Surrogate-model predictions

A complex of Si substituting for Hf and Ni occupying one Hf site at nearest-neighbour separation in monoclinic HfO2 [P21/c] was studied in estimated HSE06, where its charge-conserving binding energy for Ni_Hf(0) + Si_Hf(0) → Ni_Hf–Si_Hf(0) equals 0.75 eV. Within ML-HSE06, interstitial Na paired with an extra Cu atom between lattice sites at nearest-neighbour distance in α-Al2O3 [R-3c] is found to have a E_B (neutral) of 2.53 eV. Within estimated HSE06, Hf substituting for Si paired with a Ni_i interstitial in silicon is found to have a neutral complex dissociation energy of 0.14 eV. An interstitial N atom directly beside one K atom in an interstitial position in 4H-SiC was studied in surrogate HSE06, where its complex binding energy, K_i(+1) + N_i(0) → K_i–N_i(+1) equals 0.57 eV. Within estimated HSE06, a Te atom occupying a N site beside Cl in place of one N atom in wurtzite AlN [P63mc] is found to have a fixed-charge binding energy (q = -1) of 0.6 eV. Within ML-predicted DFT-HSE06, the vanadium interstitial next to a substitutional S impurity at the O site in rutile SnO2 is found to have a binding energy Eb for S_{O}[+4] + vanadium_{i}[+3] ⇌ (S_{O}–vanadium_{i})[+7] (positive if bound) of -2.36 eV. The S_O-Zn_Si pair in α-quartz SiO2 was studied in estimated HSE06, where its complex binding energy for total charge +1 equals 4.78 eV. Within estimated HSE06, the Y_Zr-Na_i complex in Hf0.5Zr0.5O2 in hafnia's polar orthorhombic form, with Hf and Zr in alternate (001) planes is found to have a fixed-charge binding energy for Y_Zr(0) + Na_i(+1) → Y_Zr–Na_i(+1) of 0.11 eV. Within ML-predicted HSE06, one Cl atom in an interstitial position immediately neighbouring one I atom in place of a host N atom in wurtzite GaN is found to have a binding energy when E_F lies at the conduction band's bottom of 0.71 eV. Within ML-estimated HSE06, the 1NN complex of the La_Ge substitutional defect with interstitial F in zinc-blende SiGe (an ordered alloy) is found to have a binding energy (positive if they attract) (La_Ge(+1) + F_i(+1) → La_Ge–F_i(+2)) of 0.85 eV. Within surrogate HSE06, the Be_Ge-Cl_O complex in α-quartz GeO2 [P3121] is found to have a binding energy of the neutral pair of 4.98 eV. Aluminum at a gallium site paired with magnesium in place of one gallium atom in zinc-blende GaAs [F-43m] was studied in ML-estimated HSE06, where its binding energy (positive if they attract) (Fermi level at mid-gap) equals -0.01 eV.